- GaMo₄Se₈ (P2₁/c): ML-r²SCAN r2SCAN electronic dielectric constant 12.4